Read every value below as a machine-learned estimate of what the stated method would give, not as a calculation or measurement. Some random noise has been added.

ML-estimated r2SCAN meta-GGA | S on a host lattice site at the buried interface of V5Si3 (relaxed from COD 1539602)-covered Ge(100) (remark: an idealized interface) | best-site segregation energy | -3.69 eV
[ML-estimated r2SCAN meta-GGA] The interface segregation energy for an interface between PrYO3 and Ge(100) containing an extra Au atom between lattice sites (remark: an idealized interface; a learned potential made the glass) is about -2.1 eV.
Estimated segregation energy for substitutional Ga at the junction of LaSi2 and SiGe(110) (remark: an idealized interface) (ML-estimated r2SCAN meta-GGA): -0.27 eV.
The dopant segregation energy obtained with ML-estimated r2SCAN meta-GGA for an interstitial Ta atom where Ho2Si2O7 meets Si(100) (remark: an idealized interface; a learned potential made the glass) is -0.2 eV.
For an interface between Co and Si(100) containing B on the Si sublattice (remark: an idealized interface), the ML-estimated r2SCAN meta-GGA energy of segregation (dopant at the optimal interface site minus dopant in the semiconductor) is -1.5 eV.
